Surrogate-model predictions for real and hypothetical materials (not calculations).

crystal; symmetry; theory; predicted band gap [eV]
Zr3Sc3InGaNi9; Pmn2_1; ML-r2SCAN+rVV10; 0.0